crystal  symmetry  system  theory  remark  result
PbO(100) [Pbcm] on top of ScAlN2(100) [Pmc21] [wurtzite (11-20)]  -  -  ML-r²SCAN+rVV10  this method failed a lab check  work of separation 0.65 J/m²
ZnPdF6(01-12) surface  R-3  from the bulk band edges  ML-r²SCAN  -  ionization energy 9.88 eV